Neural-network predictions for possibly hypothetical materials.

compound	space group	functional	result
Hf2AlSi2	Cmmm	ML-r2SCAN	average linear thermal expansion coefficient at 300 K 9.1 ppm/°C
Th4SnPt3O16	I41/amd	ML-r2SCAN, quasi-harmonic to first order	direction-averaged linear expansion coefficient αL(300 K) computed with the r2SCAN functional 5.0 ppm/°C
HfCrAg4Sn4	P3	ML-r2SCAN, quasi-harmonic to first order	direction-averaged linear expansion coefficient αL(300 K) computed with the r2SCAN functional 18.4 ppm/°C
Y2MoO6	P212121	ML-r2SCAN, quasi-harmonic to first order	direction-averaged linear expansion coefficient αL(300 K) computed with the r2SCAN functional 8.7 ppm/°C
PmP2O6Br	P21/c	ML-r2SCAN	average linear thermal expansion coefficient at 300 K 11.5 ppm/°C
Ca2Ni2Au	Immm	ML-r2SCAN	average linear thermal expansion coefficient at 300 K 15.1 ppm/°C
CaIrZnGa	Amm2	ML-r2SCAN	average linear thermal expansion coefficient at 300 K 13.5 ppm/°C
Y4NiS3	P2/c	ML-r2SCAN+rVV10	average linear thermal expansion coefficient at 300 K 10.3 ppm/°C
Zr7Si2Ni	P-31m	ML-r2SCAN	average linear thermal expansion coefficient at 300 K 8.2 ppm/°C
Ca6CoO7	R-3	ML-r2SCAN, quasi-harmonic to first order	direction-averaged linear expansion coefficient αL(300 K) computed with the r2SCAN functional 13.1 ppm/°C
YO	P63/mmc	ML-r2SCAN, quasi-harmonic to first order	direction-averaged linear expansion coefficient αL(300 K) computed with the r2SCAN functional 8.6 ppm/°C
Rb2NaAsO4	P21/m	ML-r2SCAN, quasi-harmonic to first order	direction-averaged linear expansion coefficient αL(300 K) computed with the r2SCAN functional 24.1 ppm/°C
HgBi6Te4O6	P-4c2	ML-r2SCAN+rVV10	average linear thermal expansion coefficient at 300 K 13.6 ppm/°C
K2Nd6Th2Mo3O23	I41/acd	ML-r2SCAN, quasi-harmonic to first order	direction-averaged linear expansion coefficient αL(300 K) computed with the r2SCAN functional 11.1 ppm/°C
Li8Hf2Ta2Zn2S6O9	R-3c	ML-r2SCAN, quasi-harmonic to first order	direction-averaged linear expansion coefficient αL(300 K) computed with the r2SCAN functional 11.9 ppm/°C
Ta4Nb10Ge7B6	P3	ML-r2SCAN	average linear thermal expansion coefficient at 300 K 6.5 ppm/°C
AgGaTe2	I-42d	ML-r2SCAN+rVV10	average linear thermal expansion coefficient at 300 K 7.5 ppm/°C
Y9Mn2Al3CoS21	P63	ML-r2SCAN	average linear thermal expansion coefficient at 300 K 11.1 ppm/°C
Sc3HfN4	P63/mmc	ML-r2SCAN	average linear thermal expansion coefficient at 300 K 7.1 ppm/°C
La2Pt8Sn	Amm2	ML-r2SCAN	average linear thermal expansion coefficient at 300 K 9.6 ppm/°C
Sc2Zn3Ga3	Pmmm	ML-r2SCAN, quasi-harmonic to first order	direction-averaged linear expansion coefficient αL(300 K) computed with the r2SCAN functional 15.9 ppm/°C
RuSi4P4	P1	ML-r2SCAN, quasi-harmonic to first order	direction-averaged linear expansion coefficient αL(300 K) computed with the r2SCAN functional 4.8 ppm/°C
SrPd2In	Fm-3m	ML-r2SCAN, quasi-harmonic to first order	direction-averaged linear expansion coefficient αL(300 K) computed with the r2SCAN functional 26.2 ppm/°C
CaNiS2	R-3m	ML-r2SCAN, quasi-harmonic to first order	direction-averaged linear expansion coefficient αL(300 K) computed with the r2SCAN functional 14.4 ppm/°C
Ni3Sn4	C2/m	ML-r2SCAN	average linear thermal expansion coefficient at 300 K 13.3 ppm/°C
GdNb7O19	P-6c2	ML-r2SCAN	average linear thermal expansion coefficient at 300 K 6.4 ppm/°C
ordered Hf1.5Zr0.5NbGa	Pm	ML-r2SCAN, quasi-harmonic to first order	direction-averaged linear expansion coefficient αL(300 K) computed with the r2SCAN functional 8.1 ppm/°C
Be2ZrO4	R-3	ML-r2SCAN, quasi-harmonic to first order	direction-averaged linear expansion coefficient αL(300 K) computed with the r2SCAN functional 2.6 ppm/°C
HfTiGaC	P-31m	ML-r2SCAN	average linear thermal expansion coefficient at 300 K 7.3 ppm/°C
Mg3Cr2Ga5Pd18Pb3	R32	ML-r2SCAN, quasi-harmonic to first order	direction-averaged linear expansion coefficient αL(300 K) computed with the r2SCAN functional 14.7 ppm/°C
Be2Si5N8	P-42m	ML-r2SCAN, quasi-harmonic to first order	direction-averaged linear expansion coefficient αL(300 K) computed with the r2SCAN functional 2.4 ppm/°C
Ba4Zr3O10	I4/mmm	ML-r2SCAN	average linear thermal expansion coefficient at 300 K 8.0 ppm/°C